Please note that all values here are machine-learned estimates of the indicated method's results, not actual calculations or measurements. Some random noise has been added.

Q: What is the estimated HSE06 pairing energy (isolated neutral defects minus neutral pair, positive if bound) for interstitial Zr and the Si_Ga substitutional defect side by side in GaSb? A: 0.3 eV.
Q: What is the estimated HSE06 neutral-state binding energy for one Pd atom in place of a host Ge atom immediately neighbouring F at a site normally held by Ge in Ge (Fd-3m)? A: about 1.85 eV.
What does estimated r2SCAN+rVV10 give for the impurity-modified work of separation of In(101) deposited over 0.89 ML of B on paratellurite-type TeO2(101) (remark: this method failed a lab check: a work of adhesion's change between two substrates)? 0.4 J/m2.
The estimated r2SCAN result for the bulk-to-interface segregation energy of the Be-on-Ge substitution in the interfacial region of NbIr3 (relaxed from COD 1538111)/Ge(110) (remark: an idealized interface) is -1.6 eV.
Going by estimated r2SCAN, the interfacial work of separation (both surfaces relaxed, impurity retained by the one that binds it more strongly) for the Tl(0001)-on-TaN-ended Ta2N(11-21) (ε-Fe2N structure) interface carrying 8.8e14 C atoms per square centimetre (remark: not checked against measurements) should be 1.0 J/m2.
Based on estimated HSE06, the pair binding strength (energy by which the neutral pair lies below its separate neutral constituents) for a vacant Ge site and one Hf atom in an interstitial position side by side in SiGe, ordered as zinc blende (the real alloy is random) is estimated at 2.97 eV.
Estimated HSE06 | a vacant site bordered by three In and one Bi in substitutional positions in Ge (Fd-3m) (remark: all defects neutral) | total vacancy-dopant binding energy | about 4.4 eV
Note that the estimated r2SCAN segregation energy (dopant energy at the best interface site minus that inside the semiconductor) for an extra vanadium atom between lattice sites in the interfacial region of C49-TiSi2/SiGe(001) (remark: an idealized interface) is -2.7 eV.
The estimated r2SCAN prediction for the segregation energy (negative when the best interface site is more stable than a site inside the semiconductor) of a single Sn atom replacing Si placed at the Ni3Ge (Cu3Au type)-on-Si(110) interface (remark: an idealized interface) is -0.4 eV.
Modelling Te on the Ge sublattice at the interface between Cr and Ge(001) (remark: an idealized interface) with estimated r2SCAN, one finds that the solute segregation energy (energy with the dopant at its preferred interface site less that with it in the semiconductor) is about -3.11 eV.
Entry for Nb at a site normally held by Ge and a substitutional Nb atom on neighbouring sites in germanium: estimated HSE06 pair binding energy (energy of the isolated neutral defects minus that of the neutral pair) = 0.9 eV.
Modelling the Mo(110)/VB(101) (CrB structure) junction incorporating 3.7e14 atoms/cm² of P (remark: this method has passed no lab check, and failed one on pairs that react) with estimated r2SCAN+rVV10, one finds that the work of adhesion (energy per area to part the interface into relaxed surfaces, leaving the impurity where the energy is lower) is 3.54 J/m².
Note that the estimated r2SCAN segregation energy (minimum dopant energy over interface sites minus its energy within the semiconductor) for the Zn_i defect at the V3Ge (relaxed from COD 1538974)/Si(001) interface (remark: an idealized interface) is about -1.0 eV.
The estimated r2SCAN interfacial segregation energy for a single Mo interstitial at the boundary between Si(001) and a film of Lu (remark: an idealized interface) is about -2.8 eV.
For the interfacial work of separation (both surfaces relaxed, impurity retained by the one that binds it more strongly) of the CuPd(110)/spinel-type ZnGa2O4(001) interface after the addition of 2.9e14 C atoms per square centimetre (remark: not checked against measurements), estimated r2SCAN yields about 1.1 J/m2.
Turning to a defect pair in SiGe, ordered as zinc blende (the real alloy is random) with C substituting for Ge next to substitutional vanadium on the Ge site, the estimated HSE06 pair dissociation energy (energy needed to split the neutral pair into isolated neutral defects) amounts to 0.8 eV.
The table lists the estimated HSE06 defect binding energy (pair and separate parts all uncharged, positive means bound) for a pair of adjacent defects in monolayer MoSe2 comprising one Be atom in place of a host Mo atom and an extra Zn atom on the monolayer as 2.91 eV.
Estimated HSE06 puts the trapping energy (energy released when the neutral cluster binds one more neutral interstitial) for interstitial vanadium trapped by a vacant site bordered by one Zn in substitutional positions in Si at about 3.1 eV.
